# Predictions of a model fitted to DFT (not calculations)

Task: estimate the ML-r²SCAN+rVV10 with HSE06 band edges result for hexagonal LaBr3(10-10) on hexagonal WS2(0001).
Answer: conduction band offset Ec(film) − Ec(substrate) 0.7 eV

Task: estimate the ML-r²SCAN+rVV10 with HSE06 band edges result for R-3m KPrS2(10-14) on Pmn21 Cu3AsS4(110) (remark: 4f levels left out).
Answer: conduction band offset Ec(film) − Ec(substrate) 1.4 eV

Task: estimate the ML-r²SCAN+rVV10 with HSE06 band edges result for rhombohedral B6As(01-12) on orthorhombic Ca3VN3(100).
Answer: conduction band offset Ec(film) − Ec(substrate) 0.2 eV

Q: What does ML-r²SCAN+rVV10 with HSE06 band edges give for monoclinic Y2MoO6(100) on cubic Mg2Si(110)?
A: The conduction band offset Ec(film) − Ec(substrate) is -0.1 eV.

Task: estimate the ML-r²SCAN+rVV10 with HSE06 band edges result for orthorhombic SiSe2(010) on tetragonal BaMoO4(001).
Answer: conduction band offset Ec(film) − Ec(substrate) -1.3 eV

Task: estimate the ML-r²SCAN+rVV10 with HSE06 band edges result for Pna21 MgSiN2(010) on P63mc GaN(10-10).
Answer: conduction band offset Ec(film) − Ec(substrate) 1.7 eV

Q: What does ML-r²SCAN+rVV10 with HSE06 band edges give for Pn-3m Cu2O(111) on P63/mmc ScAl3C3(0001)?
A: The conduction band offset Ec(film) − Ec(substrate) is -0.1 eV.

Task: estimate the ML-r²SCAN+rVV10 with HSE06 band edges result for orthorhombic MgGeN2(010) on Cd2Sn(110) [Fm-3m].
Answer: conduction band offset Ec(film) − Ec(substrate) 1.7 eV